# Learned estimates of DFT results for real and hypothetical materials (not calculations)

Within ML-r2SCAN+rVV10 shifted to the HSE06 gap, tetragonal BSbSe4 [I-4] is found to have a refractive index at long wavelengths of 2.9.
Within ML-r2SCAN shifted to the HSE06 gap, KLiSO4 [Pm] is found to have a refractive index at long wavelengths of 1.50.
Li5SbBr2 [Immm] was studied in ML-r2SCAN shifted to the HSE06 gap, where its refractive index at long wavelengths equals 2.1.
Within ML-r2SCAN+rVV10 shifted to the HSE06 gap, monoclinic GeI4 [C2/c] is found to have a refractive index at long wavelengths of 2.2.
Within ML-r2SCAN shifted to the HSE06 gap, monoclinic Nb2SnMg2O8 [C2/c] is found to have a refractive index at long wavelengths of 2.2.
monoclinic Bi3V2La3O14 [C2/c] was studied in ML-r2SCAN+U shifted to the HSE06 gap, where its refractive index at long wavelengths equals 2.1.
monoclinic Mg2SbI [P2_1] was studied in ML-r2SCAN+rVV10 shifted to the HSE06 gap, where its refractive index at long wavelengths equals 2.4.
KBr [Fm-3m] was studied in ML-r2SCAN+rVV10 shifted to the HSE06 gap, where its refractive index at long wavelengths equals 1.6.
orthorhombic Cu3AgS2 [Ibam] was studied in ML-r2SCAN shifted to the HSE06 gap, where its refractive index at long wavelengths equals 2.7.
monoclinic ScRb6Sb3 [P2_1/m] was studied in ML-r2SCAN+rVV10 shifted to the HSE06 gap, where its refractive index at long wavelengths equals 2.6.
Within ML-r2SCAN+U+rVV10 shifted to the HSE06 gap, monoclinic GeMnCl4 [P2/m] is found to have a refractive index at long wavelengths of 2.0.
Within ML-r2SCAN+rVV10 shifted to the HSE06 gap, monoclinic C11O15ClN4 [P2_1] is found to have a refractive index at long wavelengths of 2.0.